Predictions of a model fitted to DFT for materials that may not exist:

ML-r2SCAN+rVV10 gives trigonal Hf$_3$Po$_5$ (P31m) an incompressibility of 29.6 GPa.
ML-r2SCAN meta-GGA predicts that cubic PbLuO$_3$F (F-43m) has an electron effective mass m* of 0.31 mₑ.
ML-HSE06 hybrid DFT predicts that monoclinic Bi$_5$KO$_8$ (C2/m) has a modulus of rigidity (G) of 16.8 GPa.
ML-r2SCAN meta-GGA predicts that non-crystalline Y$_{28.2}$Ta$_{8.4}$O$_{63.4}$ (remark: a learned potential made the glass) has a dielectric constant κ (static) of 19.6.
ML-r2SCAN+rVV10 gives La2AlSe (P-6m2) an estimated bandgap energy of 0.00 eV.
ML-HSE06 hybrid DFT gives O on P's site in AlSiP (P3m1) (remark: further charges may be stable) a trap level E$_t$ − E$_v$ (+1/0) of 1.20 eV.
ML-r2SCAN+rVV10 with HSE06 band edges gives Fdd2 Ba3P4(010) on R3m InGaZnO4(11-20) a valence-band offset (Ba$_3$P$_4$ minus InGaZnO$_4$) of 2.64 eV.
ML-r2SCAN+rVV10 gives monoclinic Hf$_4$H$_4$O$_3$N$_2$ (C2) an electron effective mass m* of 1.48 mₑ.